Compound & Space group & System & Method & Remark & Result \\
\hline
CaCu$_{24}$Pt$_7$ & R$\bar{3}$m, No. 166 & - & ML-r2SCAN & - & formation energy from the elements -0.13 eV atom⁻¹ \\
(Gd,Zr)O$_x$-inserted amorphous SiO$_2$/HfO$_2$ at a cation dose of 10.9×10¹⁴ cm⁻² (50% Gd, 50% Zr) & - & - & ML-r2SCAN & a learned potential made the glass; this method failed a lab check; the HfO2 is largely crystalline & threshold voltage shift ΔV$_{th}$ -0.257 V \\
Dy$_2$Hg$_{10}$O$_{17}$Zr$_4$ & Cm, No. 8 & - & ML-r2SCAN & - & m$_e$* 0.63 m_e \\
KLaMo$_2$O$_8$ & C2/m, No. 12 & - & ML-r²SCAN+rVV10 & - & shear modulus μ 28.3 GPa \\
Ge$_6$PdPtS$_{10}$Se$_2$ & P1, No. 1 & temperature: 300 & ML-r2SCAN & - & isotopically pure average lattice thermal conductivity at 300 K (r2SCAN, BTE) 4.3 W m-1 K-1 \\
BeO$_4$Te & P2$_1$/c, No. 14 & (011) surface plane & ML-r²SCAN+rVV10 & - & ionization potential (IP) 8.31 eV \\
C14H12BrNTe & Pc & - & ML-r²SCAN+rVV10 & - & m$_e$* 4.4 m_e \\
AlNiSi & Pnma, No. 62 & (001) surface plane & ML-RPBE & - & nitrogen adsorption energy calculated with the RPBE functional -0.28 eV \\
C$_6$H$_6$BrClKNO$_3$S & P2$_1$/c, No. 14 & - & ML-r²SCAN+rVV10 & - & estimated band gap 3.72 eV \\
CaS$_4$Zn$_3$ & P$\bar{4}$2$_1$m, No. 113 & - & ML-r2SCAN & - & ε$_{inf}$ 5.00 \\
In$_{31}$MoSe$_{32}$Te$_{16}$ & Cm, No. 8 & vacant In site (Va$_\text{In}$), under the most favorable growth conditions for the defect & ML-r²SCAN with HSE06 band edges & further charges may be stable & defect formation energy at mid-gap 1.59 eV \\
AgAuCuSe$_4$Sn & I$\bar{4}$, No. 82 & - & ML-HSE06 & - & formation energy from the elements -0.26 eV atom⁻¹ \\
film of trigonal Sb2Te(0001) on rhombohedral RbLaS2(0001) & - & - & ML-r²SCAN+rVV10 with HSE06 band edges & this method failed a lab check & Φ$_{Bn}$ 3.10 eV \\
SbTaW & Pnma, No. 62 & - & ML-r2SCAN & - & estimated band gap 0.00 eV \\
amorphous Si21Ge4S75 & - & - & ML-r²SCAN+rVV10 & a learned potential made the glass & volumetric mass density 2.05 g/cc \\
Au$_3$Ca$_2$MgNi$_4$ & P$\bar{4}$m2, No. 115 & - & ML-r2SCAN & - & plasma frequency 3.56 eV \\